C in Al at 700 K / ML-DFT-r2SCAN / Gibbs energy of GB segregation: -0.46 eV
junction between AlAs and Zn₀.₈₁₂₅Mg₀.₁₈₇₅S₀.₆₈₇₅Te₀.₃₁₂₅ on GaAs(001) / ML-HSE06 + spin-orbit coupling (remark: this method failed a lab check) / conduction band step from AlAs to Zn₀.₈₁₂₅Mg₀.₁₈₇₅S₀.₆₈₇₅Te₀.₃₁₂₅: -0.06 eV
HfTeO₄ [Cmmm], neutral V_O center, O-rich conditions / ML-DFT-r2SCAN / energy of formation: 3.43 eV
SnGeTeSe [Pmc2₁] / ML-rev-vdW-DF2 / predicted band gap: 0.28 eV